Predictions of a model fitted to DFT for materials that may not exist

Task: estimate the ML-r2SCAN+rVV10 with HSE06 band edges result for Na(110) on YF3(001) (β-YF3 structure).
Answer: electron barrier 2.40 eV

Q: What does ML-r2SCAN+rVV10 with HSE06 band edges give for CuZn(110)/polar orthorhombic hafnia-structured ZrO2(210)?
A: The electron barrier is 1.96 eV.

Task: estimate the ML-r2SCAN+rVV10 with HSE06 band edges result for Ni(111)/TiO2-terminated SrTiO3(001).
Answer: electron barrier 0.40 eV

Q: What does ML-r2SCAN+rVV10 with HSE06 band edges give for Li(110) on YF3(010) (β-YF3 structure)?
A: The electron barrier is 2.21 eV.

Q: What does ML-r2SCAN+rVV10 with HSE06 band edges give for Li(110)/MgF2(101)?
A: The electron barrier is 1.67 eV.

Q: What does ML-r2SCAN+rVV10 with HSE06 band edges give for Pd(001)/YPO4(100)?
A: The electron barrier is 4.22 eV.

Task: estimate the ML-r2SCAN+rVV10 with HSE06 band edges result for Cu(111)/LaPO4(010).
Answer: electron barrier 3.62 eV

Q: What does ML-r2SCAN+rVV10 with HSE06 band edges give for Pt3Sn(111)/YF3(111)?
A: The electron barrier is 4.79 eV.

Q: What does ML-r2SCAN+rVV10 with HSE06 band edges give for Nb(110)/corundum-structured Ga2O3(01−12)?
A: The electron barrier is 0.63 eV.

Q: What does ML-r2SCAN+rVV10 with HSE06 band edges give for Fe(110)/LiF(001)?
A: The electron barrier is 5.75 eV.

Task: estimate the ML-r2SCAN+rVV10 with HSE06 band edges result for CoAl(110)/CaSnO3(001).
Answer: electron barrier 0.42 eV

Q: What does ML-r2SCAN+rVV10 with HSE06 band edges give for Sc(0001) on TiO2(110) (rutile structure)?
A: The electron barrier is 0.27 eV.

Task: estimate the ML-r2SCAN+rVV10 with HSE06 band edges result for Bi(0001)/rutile-structured SiO2(100).
Answer: electron barrier 2.01 eV

Q: What does ML-r2SCAN+rVV10 with HSE06 band edges give for Ba(110) on TiO2-ended BaTiO3(001) (cubic perovskite structure)?
A: The electron barrier is -0.24 eV.

Task: estimate the ML-r2SCAN+rVV10 with HSE06 band edges result for Al(111)/Sr-terminated SrHfO3(010).
Answer: electron barrier 1.41 eV

Task: estimate the ML-r2SCAN+rVV10 with HSE06 band edges result for RuAl(110) on Si2N2O(010) (sinoite structure).
Answer: electron barrier 4.14 eV